ML estimates for possibly hypothetical materials (not calculations).

We ran ML-HSE06 + spin-orbit coupling on a Ga<sub>0.4375</sub>In<sub>0.5625</sub>Sb/Ge<sub>0.8125</sub>Si<sub>0.1875</sub> heterostructure on a (001) GaAs<sub>0.125</sub>Sb<sub>0.875</sub> substrate (remark: this method failed a lab check) and found that its conduction band lineup (Si<sub>0.1875</sub>Ge<sub>0.8125</sub> measured from In<sub>0.5625</sub>Ga<sub>0.4375</sub>Sb) is -0.52 eV.

When GaAs0.8125P0.1875/In0.0625Ga0.9375As on Ge(110) is calculated with ML-HSE06 + spin-orbit coupling (remark: this method failed a lab check), the conduction band lineup (In<sub>0.0625</sub>Ga<sub>0.9375</sub>As measured from GaAs<sub>0.8125</sub>P<sub>0.1875</sub>) is -0.13 eV.